# Predictions of a model fitted to DFT

When triclinic Cd6TeH5N9O9 (P-1) is calculated with ML-HSE06, the predicted energy gap is 3.46 eV.
When rhombohedral CdCuHf2O6 (R3) is calculated with ML-HSE06, the predicted energy gap is 3.42 eV.